Rough figures, taken from calculations and perturbed at random.

Approximate r2SCAN+rVV10 with HSE06 band edges VBO (KF relative to BaTiO3) for a KF(100)/tetragonal BaTiO3(100) stack: about -2.76 eV.
The approximate r2SCAN+rVV10 with HSE06 band edges value of the VBO (BaSb2O6 relative to ZnS) for P-31m BaSb2O6(10-11) on F-43m ZnS(110) is about -2.75 eV.
We report the approximate r2SCAN+rVV10 with HSE06 band edges VBO (SrZrN2 relative to BaCu2S2) for R-3m SrZrN2(10-14) on Pnma BaCu2S2(001) as about -1.34 eV.
Based on approximate r2SCAN+rVV10 with HSE06 band edges, the VBO (MgWO4 relative to SrCaSi) for P2/c MgWO4(010) on Pnma SrCaSi(100) is estimated at -4.2 eV.
Within the approximate r2SCAN+rVV10 with HSE06 band edges approximation, the VBO (Sr3Sn2O7 relative to ScAl3N4) for Cmcm Sr3Sn2O7(001) on Cm ScAl3N4(010) [wurtzite (11-20)] takes the value about -1.72 eV.
Turning to a RbAu(100)/LiOH(001) stack, the approximate r2SCAN+rVV10 with HSE06 band edges VBO (RbAu relative to LiOH) amounts to about 5.0 eV.
The VBO (ZnGa2S4 relative to AlInN2) for a ZnGa2S4(100)/AlInN2(010) [wurtzite (10-10)] stack, according to approximate r2SCAN+rVV10 with HSE06 band edges, is about -0.4 eV.
With approximate r2SCAN+rVV10 with HSE06 band edges, the VBO (CdSe relative to Bi2Te2S) for F-43m CdSe(111)A on R-3m Bi2Te2S(0001) is about 0.4 eV.
In approximate r2SCAN+rVV10 with HSE06 band edges, the VBO (CuAlS2 relative to YPtSb) associated with I-42d CuAlS2(101) on F-43m YPtSb(110) is -1.65 eV.
When an AlInAs2(100) [zincblende (110)]/Rb2SnCl6(110) stack is treated with approximate r2SCAN+rVV10 with HSE06 band edges, the VBO (AlInAs2 relative to Rb2SnCl6) is 4.2 eV.
When a LaSF(001)/Zn2SnO4(010) [spinel (110)] stack is treated with approximate r2SCAN+rVV10 with HSE06 band edges, the VBO (LaSF relative to Zn2SnO4) is about 0.94 eV.
With approximate r2SCAN+rVV10 with HSE06 band edges, the VBO (K2SO4 relative to CrSBr) for a K2SO4(010)/CrSBr(001) stack is -1.01 eV.
